Output of a DFT surrogate

* a-Mg0.74Ba0.14Ta0.12O1.18: ML-r2SCAN+rVV10 (remark: a learned potential made the glass) material density 4.49 g cm⁻³
* LaMoO4Br (space group P-1): ML-DFT-r2SCAN static dielectric constant 11.4